Machine-learning estimates, not calculations

molybdenite (MoS2) (space group P63/mmc), N_i interstitial beside substitutional manganese on the molybdenum sublattice | estimated HSE06 | equilibrium binding energy at the valence band's top 0.09 eV
InGaZnO4 (space group P2/m), Sc on In's site next to a vacancy of O, an ordered alloy | ML-HSE06 (remark: shallow levels aren't counted) | E_C − ε(+2/0) 0.34 eV
rock-salt MgO, Be on Mg's site next to interstitial F | surrogate HSE06 | Fermi-level-dependent binding energy at mid-gap 0.7 eV
cubic diamond (C), O interstitial as a nearest neighbour of N substituting for C | estimated HSE06 | binding energy for N_C(-1) + O_i(0) → N_C–O_i(-1) 4.77 eV
α-quartz SiO2, Fe interstitial next to a Na atom at an interstitial site | surrogate HSE06 | complex binding energy, Fe_i(+2) + Na_i(+1) → Fe_i–Na_i(+3) -1.72 eV
Hf0.5Zr0.5O2 in hafnia's polar orthorhombic form, with Hf and Zr in alternate (001) planes, nearest-neighbor pair of a beryllium atom at an interstitial site and silicon on the oxygen site | surrogate HSE06 | binding energy (positive if they attract) (Si_O(-2) + Be_i(+2) → Si_O–Be_i(0)) 1.8 eV
α-Al2O3, Ga in place of one Al atom next to a W atom occupying an Al site | estimated HSE06 (remark: shallow levels aren't counted) | location of ε(+3/+2) above the valence band edge 2.46 eV
La2O3 (space group P-3m1), diffusing Ag interstitials, q = 0, hexagonal | ML-r2SCAN | rate-limiting migration barrier 0.76 eV
hafnon, HfSiO4, O at a site normally held by Si immediately neighbouring one K atom in an interstitial position | estimated HSE06 | E_B (neutral) 4.62 eV
wurtzite ZnO, complex of Se on the O site and a vacant O site | surrogate HSE06 | energy lowering upon pairing, Se_O(0) + v_O(0) → Se_O–v_O(0) 0.29 eV
ZrSiO4 (space group I41/amd), C on O's site next to F on O's site | ML-estimated HSE06 | binding energy (positive if they attract) (C_O(+4) + F_O(+1) → C_O–F_O(+5)) -1.05 eV
hexagonal GaN, substitutional silver on the gallium sublattice paired with bromine at a nitrogen site | estimated HSE06 (remark: shallow levels aren't counted) | +1/0 ionization level above the VBM 0.75 eV